Crystal & Symmetry & Method & Estimated band-gap energy [eV] \\
\hline
La6TiAl7Ag6Ir2 & Cmm2 & ML-r2SCAN & 0.00 \\
Y5Zr5AlRh & P4/mmm & ML-r2SCAN & 0.00 \\